| crystal | method | remark | work of separation [J/m²] |
|---|---|---|---|
| Ni(001) on IrO2(110) (rutile structure) | ML-r²SCAN+rVV10 | this method failed a lab check | 3.12 |
| Zn(0001) on HfN(001) (rock salt structure) | ML-r²SCAN+rVV10 | this method failed a lab check | 1.84 |
| Al3Sc(111)–matlockite-type BiOCl(001) interface | ML-r²SCAN+rVV10 | this method failed a lab check | 0.35 |
| AgMg(110) on HfGeO4(112) (scheelite structure) | ML-r²SCAN+rVV10 | this method failed a lab check | 1.99 |